Machine-learning estimates, not calculations

compound; method; remark; work per unit area to separate the interface into two free surfaces [J m-2]
Ta₂Si (101) covered by V₃B₂ (110); surrogate r2SCAN+rVV10; -; 5.3
La₂Si₂O₇ (001) covered by ZrB₂ (112̄0); surrogate r2SCAN+rVV10; this method failed a lab check: work of separation; 1.62
La₂O₂S (0001) covered by HfSi₂ (021); surrogate r2SCAN+rVV10; this method failed a lab check: work of separation; 1
Ni₃Se₂ (011̄2) covered by MgCu₂ (111); surrogate r2SCAN+rVV10; -; 1.57
Mo₃Ga (111) covered by ZrPtGe (001); surrogate r2SCAN+rVV10; -; 4.35
Pm-3m YAg(110) on Pm-3m TbZn(111); surrogate r2SCAN+rVV10; -; 2.23
P63/mmc WS2(0001) on R-3m RbSmS2(0001); surrogate r2SCAN+rVV10; -; 0.21
R-3m Bi(0001) on F-43m BeTe(111)A; surrogate r2SCAN+rVV10; this method failed a lab check: work of separation; 0.37